Surrogate-model predictions

- orthorhombic BaCl2(100)/cubic ScN(100) interface: ML-r²SCAN+rVV10 separation work 0.36 J/m2
- hexagonal LaCu2(0001)/hexagonal Ta2GaC(0001) interface: ML-r²SCAN+rVV10 separation work 3.9 J/m2
- monoclinic Sr2Ru3O10(10-1)/cubic CoSi2(110) interface: ML-r²SCAN+rVV10 separation work 3.37 J/m2
- cubic V3Si(100)/orthorhombic NiSi(001) interface: ML-r²SCAN+rVV10 separation work 3.61 J/m2
- L12 HfIr3(110)/AlB2-type YSi2(10-11) interface: ML-r²SCAN+rVV10 separation work 4.36 J/m2
- rock-salt InTe(111)/cubic K2PdCl6(111) interface: ML-r²SCAN+rVV10 (remark: this method failed a lab check: work of separation) separation work 0.69 J/m2
- Fm-3m InTe(100) on R-3m CuCrO2(1-102): ML-r²SCAN+rVV10 (remark: this method failed a lab check: work of separation) separation work 0.66 J/m2
- P-3m1 SiTe2(0001) on Cmcm ScGe(111): ML-r²SCAN+rVV10 separation work 1.02 J/m2
- cubic TiN(100)/tetragonal BiOBr(001) interface: ML-r²SCAN+rVV10 (remark: this method failed a lab check: work of separation) separation work 0.55 J/m2
- W(110) on N-ended Ta2N(0001) (ε-Fe2N structure): ML-r²SCAN+rVV10 (remark: this method has passed no lab check, and failed one on pairs that react) ideal work of separation (W_sep) 4.23 J/m2
- R-3m PtTe(0001) on R-3 Ba2BiSbO6(0001): ML-r²SCAN+rVV10 (remark: this method failed a lab check: work of separation) separation work 0.39 J/m2
- cubic CoSi(110)/stannite Cu2CdGeTe4(110) interface: ML-r²SCAN+rVV10 (remark: this method failed a lab check: work of separation) separation work 1.39 J/m2
- η′-Cu6Sn5(100)/fcc Pt(100) interface: ML-r²SCAN+rVV10 separation work 3.64 J/m2
- tetragonal Nb3Si2(100)/tetragonal Mo5Si3(100) interface: ML-r²SCAN+rVV10 separation work 4.31 J/m2
- hexagonal TiB2(0001)/C40 TaGe2(10-11) interface: ML-r²SCAN+rVV10 separation work 4.31 J/m2
- fcc Th(100)/aragonite-type LaBO3(101) interface: ML-r²SCAN+rVV10 (remark: this method failed a lab check: work of separation) separation work 1.09 J/m2
- P63/mmc Ti(10-10) on Fm-3m LaBi(100): ML-r²SCAN+rVV10 separation work 2.13 J/m2
- I4/mmm VNi3(101) on Fm-3m TiN(100): ML-r²SCAN+rVV10 separation work 3.06 J/m2
- P63/mmc PdTe(10-10) on P-6m2 WC(10-10): ML-r²SCAN+rVV10 separation work 1.79 J/m2
- trirutile MgSb2O6(001)/cubic ZnSe2(100) interface: ML-r²SCAN+rVV10 separation work 1.28 J/m2
- monoclinic Ni3Sn4(001)/cubic NbO(100) interface: ML-r²SCAN+rVV10 separation work 2.83 J/m2
- tetragonal PrOCl(001)/hexagonal BN(0001) interface: ML-r²SCAN+rVV10 separation work 0.24 J/m2
- orthorhombic Nb3B4(001)/orthorhombic GaO2H(100) interface: ML-r²SCAN+rVV10 (remark: this method failed a lab check: work of separation) separation work 1.95 J/m2
- hexagonal VB2(10-12)/B20 PdGa(100) interface: ML-r²SCAN+rVV10 separation work 2.9 J/m2
- Fdd2 Y3Ge5(010) on P42/mnm TaO2(110): ML-r²SCAN+rVV10 separation work 2.02 J/m2
- C15 NdPt2(110)/hexagonal Hf(10-11) interface: ML-r²SCAN+rVV10 separation work 4.1 J/m2
- F-43m TaRuSb(100) on F-43m ZnTe(100): ML-r²SCAN+rVV10 separation work 1.79 J/m2
- trigonal BiPO4(10-10)/rock-salt NaI(110) interface: ML-r²SCAN+rVV10 separation work 0.56 J/m2
- cubic YPt3(110)/rhombohedral Ti5Al2C3(0001) interface: ML-r²SCAN+rVV10 separation work 5.35 J/m2
- cubic Pd3Sn(111)/palmierite-type Ba3P2O8(0001) interface: ML-r²SCAN+rVV10 (remark: this method failed a lab check: work of separation) separation work 0.52 J/m2
- Pnma PdSi(101) on P-3m1 Nd2O2S(0001): ML-r²SCAN+rVV10 (remark: this method failed a lab check: work of separation) separation work 1.14 J/m2
- cubic PtP2(110)/orthorhombic InI(010) interface: ML-r²SCAN+rVV10 separation work 0.84 J/m2